However they are worded, all statements below give machine-learned estimates of the named method's results, not calculations or measurements. Some random noise has been added.

The entry for 1L WS$_{2}$ with the Mn adatom sitting right next to Cl at a site normally held by S records the ML-HSE06 pair binding energy (energy of the isolated neutral defects minus that of the neutral pair) as 1.97 eV.
The table lists the ML-HSE06 binding energy (positive if they attract) (between neutral defects) for the complex formed by a native boron interstitial and hafnium in an interstitial position in zinc-blende BN as 0.3 eV.
For the binding energy (positive if they attract) (between neutral defects) of the lithium–tantalum complex (Li_i–Ta_i) in rutile germanium dioxide (P42/mnm), ML-HSE06 yields about 0.2 eV.
The value we adopt for the ML-HSE06 E_b (positive means attraction) for neutral pair from neutral constituents of a hafnium-site vacancy paired with bismuth on the hafnium site in monoclinic hafnium oxide (P21/c) is about 3.39 eV.
The ML-HSE06 number for the binding energy (positive if they attract) (between neutral defects) of the F_{i}-Sb_{Sc} complex in cubic scandium oxide (Ia-3, #206) is about 4.72 eV.
Going by ML-HSE06, the pair binding energy (energy of the isolated neutral defects minus that of the neutral pair) for the Ca-on-Mo substitution next to an added Pt atom on top of the layer in 1L MoSe$_{2}$ should be 2.35 eV.
According to ML-HSE06, the complex binding energy (energy released on pairing) for neutral pair from neutral constituents for Ti on C's site next to interstitial Cu in C (Fd-3m) equals about 3.3 eV.
We report the ML-HSE06 E_bind (isolated defects minus complex) for neutral pair from neutral constituents for the (Re_C–Ti_C) defect complex in diamond (C) as 1.5 eV.
For 1L MoS$_{2}$ in which a vacancy on the S sublattice has captured a single Zr adatom, the ML-HSE06 neutral binding energy (referenced to the two isolated neutral defects, positive if pairing is favoured) is about 3.0 eV.
The ML-HSE06 functional places the binding energy of the complex (isolated defects minus complex) for neutral pair from neutral constituents for a Cl–P defect pair (Cl_i–P_O) in α-quartz germanium dioxide (#152) at about 2.54 eV.
Density functional theory with ML-HSE06 puts the E_bind for neutral defects (energy cost of separating the pair) for interstitial Pt next to interstitial Pt in ZnTe (F-43m) at 1.62 eV.
